Crystal; Space group; Functional; Reflectance (λ = 650 nm) [%]
Ba2PtP3; P2_1/c; ML-r2SCAN+rVV10; 36.1
TiPt4Ag; F-43m; ML-r²SCAN; 64.1
SrPd5Ga2; Immm; ML-r²SCAN; 59.2
Sc2GaGe; Amm2; ML-r²SCAN; 42.0
Mn2RhCu; P4/mmm; ML-r²SCAN; 59.8
CoVW; P4/nmm; ML-r²SCAN; 59.9
Hf4Zr28B7PtN16; I4mm; ML-r2SCAN+rVV10; 54.1
Ga7Fe2Ir4PtRh4; I-4m2; ML-r²SCAN; 53.9